## glassy Al2O3-Lu2O3 (molar ratio 72:28)
ML-r²SCAN with HSE06's shift results
remark: a learned potential made the glass; this method failed a lab check
predicted Tauc band gap: 5.59 eV

## ML GaSe on a MoSi2(110) electrode
ML-r²SCAN+rVV10 with HSE06 band edges results
remark: this method failed a lab check
n-type Schottky barrier height: 0.62 eV

## BaPoO3 (Imma), interstitial O
ML-hybrid DFT (HSE06) results
remark: further charges may be stable
(0/+) CTL above the VBM: 0.01 eV

## Ca5In2Te8 (I-4m2), (100) surface plane
ML-r²SCAN+rVV10 results
VBM depth below vacuum: 5.23 eV

## glassy La0.89Si0.11O1.13N0.28
ML-hybrid DFT (HSE06) results
remark: a learned potential made the glass
predicted bandgap with tail states: 3.51 eV

## Au3La/HfO2 interface
ML-DFT (r2SCAN) results
remark: a learned potential made the glass
unrelaxed W_sep: 2.15 J/m^2

## In3PdPt2Sn3 (P-62m)
ML-DFT (r2SCAN) results
elastic shear modulus: 31.8 GPa

## Cd2RhF8 (C2/m), F vacancy
ML-DD-RSH-CAM results
remark: further charges may be stable
(0/+) CTL above the VBM: 3.04 eV

## glassy Si0.76Ca0.16Y0.08O0.57N0.82
ML-DFT (r2SCAN) results
remark: a learned potential made the glass
DC dielectric constant: 9.6

## NaNbO3/Y0.5Bi0.5Ga0.75Lu0.25O3 on a (001) LSAT substrate
an ML model of a dielectric-dependent hybrid + spin-orbit coupling results
remark: this method failed a lab check
conduction-band edge of Y0.5Bi0.5Ga0.75Lu0.25O3 above that of NaNbO3: 1.80 eV

## PbSnO3/BaZrO3 on a (001) SrTiO3 substrate
an ML model of a dielectric-dependent hybrid + spin-orbit coupling results
remark: this method failed a lab check
valence-band edge of PbSnO3 above that of BaZrO3: 0.80 eV

## Ag2HgGeTe2S2 (P1), at 300 K
ML-DFT (r2SCAN) results
isotopically pure lattice thermal conductivity: 0.35 W/(m·K)